According to ML-r²SCAN + SOC, K3Si2Nb3O13 in P-62m has a magnitude of the conduction-band spin splitting of 0.0 meV.
According to ML-r²SCAN + SOC, Si4GeS6 in Cc has a magnitude of the conduction-band spin splitting of 5.4 meV.
According to ML-r²SCAN + SOC, Ca3Ga4H2Br16 in I-42d has a magnitude of the conduction-band spin splitting of 0.0 meV.
At the ML-r²SCAN + SOC level, Ge4SeN2O8 in Pca21 shows a magnitude of the conduction-band spin splitting of 0.0 meV.
According to ML-r²SCAN + SOC, BaCaZrO4 in P21 has a magnitude of the conduction-band spin splitting of 0.0 meV.
According to ML-r²SCAN + SOC, ordered NaInS1.5Se0.5 in C2 has a magnitude of the conduction-band spin splitting of 0.0 meV.
According to ML-r²SCAN + SOC, C3H10HgI3N in P21/c has a magnitude of the conduction-band spin splitting of 0.0 meV.
At the ML-r²SCAN + SOC level, In(HF)2(AsF6)F2 in P21/c shows a magnitude of the conduction-band spin splitting of 0.0 meV.
According to ML-r²SCAN + SOC, Y4V3TeSe5S3 in P-1 has a magnitude of the conduction-band spin splitting of 0.0 meV.
According to ML-r²SCAN + SOC, Ca11AlAs9 in Iba2 has a magnitude of the conduction-band spin splitting of 0.2 meV.
At the ML-r²SCAN + SOC level, Rb4K3NaF8 in R-3m shows a magnitude of the conduction-band spin splitting of 0.0 meV.
At the ML-r²SCAN + SOC level, Mg2AlGeP in P21/m shows a magnitude of the conduction-band spin splitting of 0.0 meV.
According to ML-r²SCAN + SOC, Cs4Sr2La2Ag2SnI15 in P-1 has a magnitude of the conduction-band spin splitting of 0.0 meV.
According to ML-r²SCAN + SOC, RbCsCaCl4 in I4mm has a magnitude of the conduction-band spin splitting of 0.0 meV.
According to ML-r²SCAN + SOC, NaZn4As3 in P4/mmm has a magnitude of the conduction-band spin splitting of 0.0 meV.
At the ML-r²SCAN + SOC level, V4CrClO5F4 in Pna21 shows a magnitude of the conduction-band spin splitting of 0.0 meV.
At the ML-r²SCAN + SOC level, MgSiB14 in P4/ncc shows a magnitude of the conduction-band spin splitting of 0.0 meV.
At the ML-r²SCAN + SOC level, Sr2H3Cl in P-3m1 shows a magnitude of the conduction-band spin splitting of 0.0 meV.
At the ML-r²SCAN + SOC level, Na2GaBO4 in P-1 shows a magnitude of the conduction-band spin splitting of 0.0 meV.
According to ML-r²SCAN + SOC, Na2LaYTe4 in P2/m has a magnitude of the conduction-band spin splitting of 0.0 meV.
According to ML-r²SCAN + SOC, Zr2PbCBrN7 in Pnma has a magnitude of the conduction-band spin splitting of 0.0 meV.
According to ML-r²SCAN + SOC, Sc2Al2Zn3In2S10 in P-1 has a magnitude of the conduction-band spin splitting of 0.0 meV.
At the ML-r²SCAN + SOC level, PtSiSb in Pbca shows a magnitude of the conduction-band spin splitting of 0.0 meV.
At the ML-r²SCAN + SOC level, NH4Au(SGaN)2 in P4mm shows a magnitude of the conduction-band spin splitting of 0.2 meV.